formula	method	remark	result
AlxGa1−xSb (x = 0.75)/InxAl1−xAs (x = 0.9375) heterojunction on a (001) AlP0.3125Sb0.6875 substrate	ML-HSE06 + spin-orbit coupling	this method failed a lab check	Ev(Al0.75Ga0.25Sb) - Ev(In0.9375Al0.0625As) 0.4 eV
Cu(001) coating on Ga2O3(0001) (corundum structure)	ML-r²SCAN+rVV10 with HSE06 band edges	-	Schottky barrier to the conduction band 1.6 eV